Estimated by a model fitted to DFT

Formula & Symmetry & Case & Method & Remark & Result \\
\hline
α-aluminium oxide & R$\bar{3}$c & Sr$_{\mathrm{Al}}$-v$_{\mathrm{Al}}$ associate & ML-HSE06 & shallow levels aren't counted & (−3/−4) level relative to the valence band maximum 2.89 eV \\
HfO2 & Pca21 & F on O's site next to Fe on Hf's site & ML-HSE06 & shallow levels aren't counted & (+2/+1) level relative to the valence band maximum 0.65 eV \\
α-quartz silicon dioxide & P3$_{2}$21 & Be$_{\mathrm{i}}$-Na$_{\mathrm{i}}$ associate & surrogate HSE06 & shallow levels aren't counted & (+3/+1) level relative to the valence band maximum 3.75 eV \\
3C-SiC & F-43m & Mo on Si's site next to a vacancy of Si & ML-estimated HSE06 & shallow levels aren't counted & (0/−1) level relative to the valence band maximum 1.82 eV \\